Surrogate-model predictions

{"formula": "β-Ga2O3", "sg": "C2/m", "case": "B on Ga's site next to Zn on Ga's site", "xc": "ML-predicted HSE", "remark": "shallow levels aren't counted", "transition level below conduction band (+1/0) [eV]": 3.41}
{"formula": "diamond cubic Si", "sg": "Fd-3m", "case": "Te on Si's site next to interstitial Mn", "xc": "ML-predicted HSE", "remark": "shallow levels aren't counted", "transition level below conduction band (+1/0) [eV]": 0.01}
{"formula": "Si2N2O", "sg": "Cmc21", "case": "defect pair of an Al-on-Si substitution and Be at an interstitial site", "xc": "estimated HSE", "remark": "shallow levels aren't counted", "transition level below conduction band (+1/-1) [eV]": 1.83}
{"formula": "zircon (ZrSiO4)", "case": "defect pair of a B-on-Si substitution and a Ni-on-Si substitution", "xc": "surrogate HSE", "remark": "shallow levels aren't counted", "transition level below conduction band (-1/-2) [eV]": 4.05}